Machine-learning estimates for real and hypothetical materials.

ML-r2SCAN with HSE06 band edges run on Sb3N5 in C2/c, O on N's site (remark: further charges may be stable) finished: transition level above valence band (+1/0) = 1.74 eV
ML-r2SCAN with HSE06 band edges run on B44C3 in P1, native boron interstitial (remark: further charges may be stable) finished: transition level above valence band (+1/0) = 1.89 eV
ML-DD-RSH-CAM run on SrCaP2 in P-62m, Te on P's site (remark: further charges may be stable) finished: transition level above valence band (+1/0) = 0.45 eV
ML-r2SCAN with HSE06 band edges run on ZnGeO3 in Pnma, Cl on O's site (remark: further charges may be stable) finished: transition level above valence band (+1/0) = 3.81 eV